Estimates, from a fitted model

ML-estimated mean atomic volume [Å³]
Br10 N3 S1 Sb1 Te2 = 30.8
Ca1 O15 Rb3 V5 = 17.24
Bi6 O12 W1 = 15.37
Ba1 Cr1 S10 Si4 = 23.2
Ba4KSb3O12 = 15.09
Ru1 Si2 Sm1 = 17.77
Zr3.5168Ti1.5072Si2.52Co0.456 = 17.76
Tl2Te0.2S0.8Cl6 = 27.7
cubic Cs3 Gd1 I6 (Fm-3m) = 52.1
Cs2OsCl6 = 29.6
hexagonal Br2 Ca7 F12 (P-6) = 14.86
Sr3Mn1.92Ru0.08O7 = 12.57
B2 Cs1 F1 Li6 O6 = 11.30
Ba1 Na1 P1 Se4 = 29.0
C1 N1 Pr3 = 21.3
Br1 H18 K1 O16 Se1 Zn4 = 10.40